{"formula": "interface between a-Hf0.6In0.4O1.8 and Si", "xc": "ML-r2SCAN with hybrid band edges", "remark": "a learned potential made the glass; this method failed a lab check", "conduction band offset (Hf0.6In0.4O1.8 minus Si) [eV]": 0.20}
{"formula": "interface between a-Nd0.7Dy0.3O1.5 and Si3Ge", "xc": "ML-r2SCAN with hybrid band edges", "remark": "a learned potential made the glass; this method failed a lab check; 4f levels left out", "conduction band offset (Nd0.7Dy0.3O1.5 minus Si3Ge) [eV]": 1.83}
{"formula": "interface between a-Hf0.7B0.3O1.59N0.18 and InGaAs2", "xc": "ML-r2SCAN with hybrid band edges", "remark": "a learned potential made the glass; this method failed a lab check", "conduction band offset (Hf0.7B0.3O1.59N0.18 minus InGaAs2) [eV]": 2.96}
{"formula": "interface between a-Y0.9La0.1O1.29N0.14 and InP", "xc": "ML-r2SCAN with hybrid band edges", "remark": "a learned potential made the glass; this method failed a lab check", "conduction band offset (Y0.9La0.1O1.29N0.14 minus InP) [eV]": 2.13}
{"formula": "amorphous Si0.9Hf0.1O2 on SiGe", "xc": "ML-r2SCAN with hybrid band edges", "remark": "a learned potential made the glass; this method failed a lab check", "conduction band offset (Si0.9Hf0.1O2 minus SiGe) [eV]": 3.52}
{"formula": "amorphous Ga2O3 on InGaAs2", "xc": "ML-r2SCAN with hybrid band edges", "remark": "a learned potential made the glass; this method failed a lab check", "conduction band offset (Ga2O3 minus InGaAs2) [eV]": 0.67}
{"formula": "interface between a-Y0.5Si0.5O1.5N0.17 and Ge", "xc": "ML-r2SCAN with hybrid band edges", "remark": "a learned potential made the glass; this method failed a lab check", "conduction band offset (Y0.5Si0.5O1.5N0.17 minus Ge) [eV]": 3.14}
{"formula": "interface between a-Lu0.6Ti0.4O1.7 and GaN", "xc": "ML-r2SCAN with hybrid band edges", "remark": "a learned potential made the glass; this method failed a lab check", "conduction band offset (Lu0.6Ti0.4O1.7 minus GaN) [eV]": 1.17}
{"formula": "interface between a-Ba0.7Zr0.3O1.3 and GaN", "xc": "ML-r2SCAN with hybrid band edges", "remark": "a learned potential made the glass; this method failed a lab check", "conduction band offset (Ba0.7Zr0.3O1.3 minus GaN) [eV]": 1.37}
{"formula": "amorphous Y0.9Ga0.1O1.5 on GaN", "xc": "ML-r2SCAN with hybrid band edges", "remark": "a learned potential made the glass; this method failed a lab check", "conduction band offset (Y0.9Ga0.1O1.5 minus GaN) [eV]": 1.30}
{"formula": "interface between a-BeHfO3 and GaN", "xc": "ML-r2SCAN with hybrid band edges", "remark": "a learned potential made the glass; this method failed a lab check", "conduction band offset (BeHfO3 minus GaN) [eV]": 2.24}
{"formula": "amorphous Zr0.6Ti0.4O2 on 4H-SiC", "xc": "ML-r2SCAN with hybrid band edges", "remark": "a learned potential made the glass; this method failed a lab check", "conduction band offset (Zr0.6Ti0.4O2 minus 4H-SiC) [eV]": -0.12}